Properties predicted by machine learning for real and hypothetical materials.

## tetragonal La2Ni4CuP3 in #115
ML-r²SCAN results
Im ε_inter at ħω = 1.5 eV: 17.6

## Heusler LaCu2In
ML-r²SCAN results
Im ε_inter at ħω = 1.5 eV: 26.7

## Na3Os3Si in C2/m
ML-r²SCAN results
Im ε_inter at ħω = 1.5 eV: 12.7

## tetragonal Sc2Mn5 in #139
ML-r²SCAN results
Im ε_inter at ħω = 1.5 eV: 23.4

## orthorhombic Be9Co2Cu3Ni3Ir4 in #25
ML-r²SCAN results
Im ε_inter at ħω = 1.5 eV: 25.7

## monoclinic MnGaGe3Rh4Au in #11
ML-r²SCAN results
Im ε_inter at ħω = 1.5 eV: 23.1

## Y3AgAl2 in P4/mmm
ML-r²SCAN results
Im ε_inter at ħω = 1.5 eV: 31.2

## LaNd2Ag in P4/mmm
ML-r²SCAN results
Im ε_inter at ħω = 1.5 eV: 27.1

## orthorhombic WOFe4 in #65
ML-r²SCAN results
Im ε_inter at ħω = 1.5 eV: 27.2

## cubic La3Ni4Ge4 in #217
ML-r²SCAN results
Im ε_inter at ħω = 1.5 eV: 19.8

## hexagonal Ag3Y3In in #176
ML-r²SCAN results
Im ε_inter at ħω = 1.5 eV: 21.2

## trigonal Pt3AsSe5 in #157
ML-r²SCAN results
Im ε_inter at ħω = 1.5 eV: 20.0

## tetragonal U2NbFe2Ir4W2 in #123
ML-r²SCAN results
Im ε_inter at ħω = 1.5 eV: 36.1

## tetragonal TiPdAu in #129
ML-r²SCAN results
Im ε_inter at ħω = 1.5 eV: 21.2

## rhombohedral YO4ZnGa2 in #166
ML-r²SCAN results
Im ε_inter at ħω = 1.5 eV: 2.18

## orthorhombic Sc4BiGe2 in #63
ML-r²SCAN results
Im ε_inter at ħω = 1.5 eV: 17.9